* orthorhombic Mg$_2$CuS$_3$ (space group Fdd2, #43), calculated at 300 K: ML-r²SCAN median speed of heat-carrying phonons 2.6 km/s
* rhombohedral Cs$_3$Rb$_3$Ni$_4$F$_{14}$ (space group R32, #155), calculated at 300 K: ML-r2SCAN+U median speed of heat-carrying phonons 1.8 km/s
* trigonal NbBiTeO$_6$ (space group P-31c, #163), calculated at 300 K: ML-r²SCAN median speed of heat-carrying phonons 2.0 km/s
* tetragonal Be$_8$Sn$_7$SiAs$_{16}$ (space group I-4, #82), calculated at 300 K: ML-r²SCAN median speed of heat-carrying phonons 2.5 km/s
* monoclinic HfF$_4$ (space group P2/c, #13), calculated at 300 K: ML-r2SCAN+rVV10 median speed of heat-carrying phonons 2.6 km/s
* tetragonal GeSn$_2$O$_4$ (space group P4$_2$/mbc, #135), calculated at 300 K: ML-r²SCAN median speed of heat-carrying phonons 2.4 km/s
* orthorhombic CaCd$_3$O$_4$ (space group Pmn2$_1$, #31), calculated at 300 K: ML-r²SCAN median speed of heat-carrying phonons 1.9 km/s
* monoclinic Ca$_2$MgZn$_3$O$_6$ (space group Cm, #8), calculated at 300 K: ML-r²SCAN median speed of heat-carrying phonons 3.1 km/s